ML-HSE06 predicts that Y3Ga4Si2O4N7 (space group P4bm) has a predicted min. direct gap of 3.74 eV.

ML-HSE06 predicts that monoclinic TiYRb2Se4 (space group P2/m, #10) has a predicted min. direct gap of 1.91 eV.

ML-r2SCAN+U gives Sc7FePdSe7F12 (space group Pnma) a predicted min. direct gap of 0.75 eV.

ML-HSE06 predicts that orthorhombic ordered K1.5Li0.5CrO4 (space group Pbam, #55) has a predicted min. direct gap of 4.39 eV.

ML-r2SCAN predicts that monoclinic In4GeS7 (space group Pc, #7) has a predicted min. direct gap of 2.01 eV.

ML-HSE06 gives trigonal RbCs5F6 (space group P3_112, #151) a predicted min. direct gap of 7.36 eV.

ML-r2SCAN predicts that monoclinic Al2Ba4O10 (space group P2_1/c, #14) has a predicted min. direct gap of 3.26 eV.

ML-HSE06 gives tetragonal Sn2MgP2 (space group I4_1/amd, #141) a predicted min. direct gap of 0.84 eV.

ML-r2SCAN+rVV10 predicts that monoclinic Cs4Sr3Po2Te3Pd3 (space group P2/m, #10) has a predicted min. direct gap of 0.83 eV.

ML-HSE06 gives trigonal ZnSP (space group P-3m1, #164) a predicted min. direct gap of 1.82 eV.

ML-r2SCAN gives monoclinic ThHf7O16 (space group C2/c, #15) a predicted min. direct gap of 4.95 eV.

ML-HSE06 gives monoclinic PaNaRb2Se4 (space group P2/m, #10) a predicted min. direct gap of 2.30 eV.

ML-HSE06 gives monoclinic Nd2H2SeS (space group Cc, #9) (remark: 4f levels left out) a predicted min. direct gap of 2.74 eV.

ML-r2SCAN predicts that monoclinic RaO2H2 (space group P2_1/c, #14) has a predicted min. direct gap of 4.70 eV.

ML-r2SCAN gives Gd3OsO7 (space group Amm2) a predicted min. direct gap of 1.20 eV.

ML-r2SCAN+U predicts that orthorhombic TaTi3FeO10 (space group Imma, #74) has a predicted min. direct gap of 2.33 eV.

ML-HSE06 predicts that monoclinic RuRb3F6 (space group C2/m, #12) has a predicted min. direct gap of 2.99 eV.

ML-r2SCAN+rVV10 predicts that C7H7AgO4 (space group P21/c) has a predicted min. direct gap of 3.06 eV.

ML-HSE06 predicts that tetragonal NpAc3O4Cl4 (space group P4mm, #99) has a predicted min. direct gap of 3.04 eV.

ML-r2SCAN+rVV10 gives triclinic BAsO3S (space group P1, #1) a predicted min. direct gap of 3.57 eV.

ML-r2SCAN+rVV10 predicts that C12H9ClN2S (space group P-1) has a predicted min. direct gap of 2.92 eV.

ML-HSE06 predicts that rhombohedral MgBi2PbO6 (space group R3, #146) has a predicted min. direct gap of 3.49 eV.

ML-r2SCAN+U gives orthorhombic NiCr3Sr2O17F6 (space group I222, #23) a predicted min. direct gap of 1.61 eV.

ML-HSE06 predicts that rhombohedral ordered Na0.8Rb0.2H (space group R-3m, #166) has a predicted min. direct gap of 4.62 eV.

ML-r2SCAN+rVV10 gives CsMnSbCl6 (space group P312) a predicted min. direct gap of 3.49 eV.

ML-r2SCAN gives SrHf3V4O16 (space group P-3) a predicted min. direct gap of 0.45 eV.

ML-r2SCAN+U gives KV2O5 (space group P4/n) a predicted min. direct gap of 1.59 eV.

ML-r2SCAN+U+rVV10 gives MgCrO4 (space group R-3) a predicted min. direct gap of 2.97 eV.

ML-r2SCAN+rVV10 gives orthorhombic PbSbO2Br (space group Pnma, #62) a predicted min. direct gap of 2.84 eV.

ML-r2SCAN+rVV10 predicts that orthorhombic AgTl2CsCl4 (space group Cmcm, #63) has a predicted min. direct gap of 3.08 eV.

ML-r2SCAN predicts that monoclinic ZrSrBa2H2O4 (space group P2_1/c, #14) has a predicted min. direct gap of 3.87 eV.

ML-r2SCAN+rVV10 predicts that orthorhombic VCu2TlSe4 (space group Ama2, #40) has a predicted min. direct gap of 1.19 eV.